Surrogate-model predictions for possibly hypothetical materials:

Task: estimate the ML-r2SCAN result for Ca$_2$NBr (R$\bar{3}$m).
Answer: static permittivity 12.7